compound, symmetry, case, method, remark, result
monoclinic W2P3Se, Pm, -, ML-r²SCAN+rVV10, -, shear modulus μ 96 GPa
monoclinic CrSi23O48, C2, (0 0 1)-oriented surface, ML-r²SCAN+U, -, ionization potential 7.1 eV
cubic IrPSe, P213, -, ML-DFT (r2SCAN), without LO-TO splitting, highest-frequency Γ mode without LO–TO splitting 411 cm⁻¹
tetragonal HfSnO4, I41md, "manganese on the tin site, Δμ at the growth limit of lowest defect ΔHf", ML-r²SCAN with HSE06 band edges, further charges may be stable, defect formation enthalpy with the Fermi energy at midgap 0.5 eV
hexagonal DyTa2, P63/mmc, -, ML-DFT (r2SCAN), -, room-temperature resistivity 111 μΩ cm
"glassy Te-Ge-Se (30 at.% Ge and 23 at.% Se, balance Te)", -, -, ML-r²SCAN+rVV10, a learned potential made the glass, gravimetric density 5.0 g/cm³
La-terminated La2SiO5 (010) (X1 oxyorthosilicate type) with a Cr (110) overlayer, -, -, ML-r²SCAN+rVV10 with HSE06 band edges, -, n-SBH 1.9 eV
trigonal Rb2Sn2Ge2O7, P-3m1, (10-14)-oriented surface, ML-DFT (r2SCAN), -, surface formation energy 0.6 J/m2